Machine-learning estimates, not calculations

Ba3GeO(010) grown on KF(100)
functional: surrogate r2SCAN+rVV10
work of separation: 0.42 J/m²